Estimates from a network trained on simulations for real and hypothetical materials.

Ag5Cu4Ir [P4/mmm] by ML-r²SCAN => elastic constant (C33) 145 GPa
As4In4TeZn [R3m] by ML-r2SCAN+rVV10 => elastic constant (C33) 107 GPa
Au3Ca2Si4Zn [P-4m2] by ML-r²SCAN => elastic constant (C33) 153 GPa
AuMn2N [P2_1/m] by ML-r²SCAN => elastic constant (C33) 212 GPa
Cu3MgO9 [C2/c] by ML-r²SCAN => elastic constant (C33) 62 GPa
AlPtTi2 [Pmmm] by ML-r²SCAN => elastic constant (C33) 254 GPa
BaLi2SnSe4 [I222] by ML-r2SCAN+rVV10 => elastic constant (C33) 54 GPa
BaNiPdSb2 [Cmcm] by ML-r²SCAN => elastic constant (C33) 115 GPa
Co2MgRhSi2 [Imma] by ML-r²SCAN => elastic constant (C33) 314 GPa
CoMnZn2 [P4/mmm] by ML-r²SCAN => elastic constant (C33) 148 GPa
Fe2S4Zn [I-42m] by ML-r2SCAN+rVV10 => elastic constant (C33) 63 GPa
Bi6ISb [P4/mmm] by ML-r²SCAN => elastic constant (C33) 39 GPa
NdBe4Al8 [I4/mmm] by ML-r²SCAN => elastic constant (C33) 170 GPa
AlSiSn [C2/m] by ML-r²SCAN => elastic constant (C33) 100 GPa
Sr4GeSi [R-3m] by ML-r²SCAN => elastic constant (C33) 57 GPa
BCuOSe [P2_1] by ML-r²SCAN => elastic constant (C33) 69 GPa